Machine-learning estimates, not calculations

With surrogate r2SCAN+rVV10, we obtain for tetragonal Zr3Te (110) covered by orthorhombic NiGe (001) an ideal work of separation of 4.3 J/m².
Calculations on monoclinic ZrTe3 (001) covered by orthorhombic CrB (111) with surrogate r2SCAN+rVV10 yield an ideal work of separation of 1 J/m².
With surrogate r2SCAN+rVV10, we obtain for hexagonal Zn (0001) covered by cubic MgAg (110) an ideal work of separation of 1.5 J/m².
Calculations on antiperovskite K3AuO (100) covered by orthorhombic GeAsSe (001) with surrogate r2SCAN+rVV10 yield an ideal work of separation of 0.5 J/m².